Estimated by a model fitted to DFT

According to estimated HSE06, the As_Hf-V_O complex in monoclinic HfO2 (remark: shallow levels aren't counted) has a ε(+1/0) above the valence band maximum of 3.83 eV.
According to surrogate HSE06, a nearest-neighbor pair of a Zn_Si substitution and gold substituting for silicon in diamond cubic Si (remark: shallow levels aren't counted) has an energy of the 0/-1 transition above the valence band top of 0.38 eV.
According to ML-estimated HSE06, Ag on Al's site next to C on Al's site in α-Al2O3 has a complex binding energy with E_F at the valence band's top of 0.31 eV.
At the ML-estimated HSE06 level, Pd on Si's site next to Sc on Si's site in 4H-SiC (P63mc) shows a complex binding energy, Pd_Si(-1) + Sc_Si(-1) → Pd_Si–Sc_Si(-2) of -0.34 eV.